# A fitted model's guesses (not first-principles results)

- Rb4Sr2Ta3NbO14 in Amm2: ML-HSE06 estimated band gap 3.15 eV
- SiHf on amorphous ZrO2: ML-r²SCAN (remark: a learned potential made the glass) unrelaxed work of separation 2.65 J/m²